Surrogate-model predictions for known or invented materials (not calculations).

We ran ML-r2SCAN+rVV10 with HSE06 band edges on Ca on La's site in LaMg3Bi3 (R-3) (remark: further charges may be stable) and found that its charge-state transition level (0/-) referenced to the VBM is 0.00 eV.
When a Mg_Al center in ordered Ga1.5Al0.5O3 (P-1, No. 2) is calculated with ML-r2SCAN with HSE06 band edges (remark: further charges may be stable), the charge-state transition level (0/-) referenced to the VBM is 1.24 eV.
We ran ML-HSE06 on an Ir_Al center in Al4HgSb8As4Se4 (P1, No. 1) (remark: further charges may be stable) and found that its charge-state transition level (0/-) referenced to the VBM is 0.64 eV.
When a W_Ta center in RbTaO3 (rubidium tantalate) (C2/m, No. 12) is calculated with ML-HSE06 (remark: further charges may be stable), the charge-state transition level (0/-) referenced to the VBM is 4.83 eV.